At the ML-DFT-r2SCAN level, paired Zr-on-Dy and Dy-on-Zr antisites in DyZrPd6 (P4/mmm, #123) (charge: 0) shows a formation energy of a pair of neighbouring anti-site defects of 0.16 eV.
At the ML-HSE06+SOC level, the InAs/MgSTe (Te fraction 0.375) interface, (001) orientation, at the in-plane lattice constant of GaSb (remark: this method failed a lab check) shows a valence band discontinuity ΔE_v (positive if higher in InAs) of 0.90 eV.
According to ML-DFT-r2SCAN, the (001) surface of MgCd11 (I41/amd) has a surface energy of 0.51 J m-2.
According to ML-r2SCAN+rVV10, La0.38Si0.33Zr0.29Ox glass (remark: a learned potential made the glass) has a density of 4.94 g/cm^3.
According to ML-DFT-r2SCAN, the (0001) surface plane of InAsTeO6 (P312, #149) has a VBM depth below vacuum of 6.32 eV.
At the ML-r2SCAN+rVV10 with HSE06 band edges level, a Ti3Al(20-21) [P63/mmc] contact to Sc2Te3(001) [Fddd] (remark: this method failed a lab check) shows an n-SBH of 0.11 eV.
At the ML-DFT-r2SCAN level, KAcSnO4 (P4/nmm, #129) shows a hole effective mass of 3.5 m_0.
According to ML-RPBE, the (10-11) surface plane of Er2CTe (P63/mmc, #194) has a ΔE_CO* (RPBE) of -1.77 eV.
According to ML-r2SCAN+rVV10, P42/mnm RuO2(100) on Fm-3m TiC(100) (remark: this method failed a lab check) has a work of separation per unit area of 2.15 J m-2.
According to ML-DFT-r2SCAN, Pd7V6 (R-3m, #166) has a bulk modulus B of 166 GPa.
At the ML-r2SCAN+rVV10 level, a film of Ca2SnO4(010) [Pbam] on Te2O5(001) [P21] (remark: this method failed a lab check) shows a work of separation per unit area of 1.40 J m-2.
At the ML-r2SCAN+rVV10 level, amorphous Ta49Ni28Al23 oxide (remark: a learned potential made the glass) shows a density of 6.60 g/cm^3.